{"formula": "Nb(100)/monolayer ZrNCl junction", "xc": "ML-r2SCAN+rVV10 with HSE06 band edges", "remark": "this method failed a lab check", "n-type Schottky barrier height [eV]": -0.2}
{"formula": "monolayer BiOI on 1T-TaSe2", "xc": "ML-r2SCAN+rVV10 with HSE06 band edges", "remark": "this method failed a lab check", "n-type Schottky barrier height [eV]": 0.2}
{"formula": "ZrSiSe/monolayer PdS2 junction", "xc": "ML-r2SCAN+rVV10 with HSE06 band edges", "remark": "this method failed a lab check", "n-type Schottky barrier height [eV]": 0.9}
{"formula": "Re(10-10)/monolayer SnO junction", "xc": "ML-r2SCAN+rVV10 with HSE06 band edges", "remark": "this method failed a lab check", "n-type Schottky barrier height [eV]": 1.8}
{"formula": "Tl(0001)/monolayer MoSSe (S side down) junction", "xc": "ML-r2SCAN+rVV10 with HSE06 band edges", "remark": "this method failed a lab check", "n-type Schottky barrier height [eV]": 0.2}
{"formula": "PtTe/monolayer PdSe2 junction", "xc": "ML-r2SCAN+rVV10 with HSE06 band edges", "remark": "this method failed a lab check", "n-type Schottky barrier height [eV]": 1.1}
{"formula": "W(110)/monolayer Sb2Te3 junction", "xc": "ML-r2SCAN+rVV10 with HSE06 band edges", "remark": "this method failed a lab check", "n-type Schottky barrier height [eV]": -0.2}
{"formula": "monolayer GaSe on PtTe", "xc": "ML-r2SCAN+rVV10 with HSE06 band edges", "remark": "this method failed a lab check", "n-type Schottky barrier height [eV]": 1.4}
{"formula": "IrO2(110)/monolayer h-BN junction", "xc": "ML-r2SCAN+rVV10 with HSE06 band edges", "remark": "this method failed a lab check", "n-type Schottky barrier height [eV]": 4.0}
{"formula": "Tl(10-10)/monolayer MoSe2 junction", "xc": "ML-r2SCAN+rVV10 with HSE06 band edges", "remark": "this method failed a lab check", "n-type Schottky barrier height [eV]": 0.4}
{"formula": "Rh(111)/monolayer SnO junction", "xc": "ML-r2SCAN+rVV10 with HSE06 band edges", "remark": "this method failed a lab check", "n-type Schottky barrier height [eV]": 1.8}
{"formula": "NbC(100)/monolayer PdSe2 junction", "xc": "ML-r2SCAN+rVV10 with HSE06 band edges", "remark": "this method failed a lab check", "n-type Schottky barrier height [eV]": 0.7}
{"formula": "monolayer GaS on Zn(10-10)", "xc": "ML-r2SCAN+rVV10 with HSE06 band edges", "remark": "this method failed a lab check", "n-type Schottky barrier height [eV]": 0.7}
{"formula": "monolayer MoTe2 on PdTe2", "xc": "ML-r2SCAN+rVV10 with HSE06 band edges", "remark": "this method failed a lab check", "n-type Schottky barrier height [eV]": 0.8}
{"formula": "RuO2(110)/monolayer MoS2 junction", "xc": "ML-r2SCAN+rVV10 with HSE06 band edges", "remark": "this method failed a lab check", "n-type Schottky barrier height [eV]": 1.2}
{"formula": "Ag(111)/monolayer h-BN junction", "xc": "ML-r2SCAN+rVV10 with HSE06 band edges", "remark": "this method failed a lab check", "n-type Schottky barrier height [eV]": 2.7}
{"formula": "Ag(100)/monolayer BiOI junction", "xc": "ML-r2SCAN+rVV10 with HSE06 band edges", "remark": "this method failed a lab check", "n-type Schottky barrier height [eV]": -0.6}
{"formula": "monolayer MoSSe (Se side down) on VS2", "xc": "ML-r2SCAN+rVV10 with HSE06 band edges", "remark": "this method failed a lab check", "n-type Schottky barrier height [eV]": 1.7}
{"formula": "Cu(100)/monolayer PtS2 junction", "xc": "ML-r2SCAN+rVV10 with HSE06 band edges", "remark": "this method failed a lab check", "n-type Schottky barrier height [eV]": 1.0}
{"formula": "Pb(111)/monolayer BiOBr junction", "xc": "ML-r2SCAN+rVV10 with HSE06 band edges", "remark": "this method failed a lab check", "n-type Schottky barrier height [eV]": -0.4}
{"formula": "Ca2N/monolayer h-BN junction", "xc": "ML-r2SCAN+rVV10 with HSE06 band edges", "remark": "this method failed a lab check", "n-type Schottky barrier height [eV]": 1.9}
{"formula": "TiC(100)/monolayer GaS junction", "xc": "ML-r2SCAN+rVV10 with HSE06 band edges", "remark": "this method failed a lab check", "n-type Schottky barrier height [eV]": 0.7}
{"formula": "ZrSiSe/monolayer Sb2Te3 junction", "xc": "ML-r2SCAN+rVV10 with HSE06 band edges", "remark": "this method failed a lab check", "n-type Schottky barrier height [eV]": 0.3}
{"formula": "CuZn(110)/monolayer BiOBr junction", "xc": "ML-r2SCAN+rVV10 with HSE06 band edges", "remark": "this method failed a lab check", "n-type Schottky barrier height [eV]": -0.2}